Estimated by a model fitted to DFT

Fm-3m La(111) on P63mc ZnO(10-10) | ML-predicted r2SCAN+rVV10 (remark: this method failed a lab check: work of separation) | work of separation: 2.3 J/m²
rhombohedral Ca₂PI(0001)/SiO₂(101) [P4₁2₁2] | ML-predicted r2SCAN+rVV10 | work of separation: 1.3 J/m²
tetragonal BaTe₂(101)/CaFe2O4-type SrY₂O₄(100) | ML-predicted r2SCAN+rVV10 | work of separation: 0.9 J/m²
cubic CsF(100)/cubic CaS(100) | ML-predicted r2SCAN+rVV10 | work of separation: 0.7 J/m²
orthorhombic InOF(101)/cubic GeTe(110) | ML-predicted r2SCAN+rVV10 | work of separation: 0.6 J/m²
I41/amd YSi2(001) on Pnma CuSbS2(001) | ML-predicted r2SCAN+rVV10 (remark: this method failed a lab check: work of separation) | work of separation: 0.9 J/m²
Pm-3m ScPt(110) on Pnma Co2Si(101) | ML-predicted r2SCAN+rVV10 | work of separation: 3.6 J/m²
orthorhombic CoB(210)/C15 YPt₂(110) | ML-predicted r2SCAN+rVV10 | work of separation: 3.4 J/m²
orthorhombic Fe₃Al₂Si₄(001)/cubic TiIr₃(110) | ML-predicted r2SCAN+rVV10 | work of separation: 5.3 J/m²
cubic La(111)/tetragonal Mo₃B₂(110) | ML-predicted r2SCAN+rVV10 | work of separation: 3.7 J/m²
cubic TmAu(110)/delafossite PtCoO₂(011̄2) | ML-predicted r2SCAN+rVV10 | work of separation: 3.3 J/m²
fcc Au(111)/enargite-type Cu₃PSe₄(010) | ML-predicted r2SCAN+rVV10 (remark: this method failed a lab check: work of separation) | work of separation: 0.9 J/m²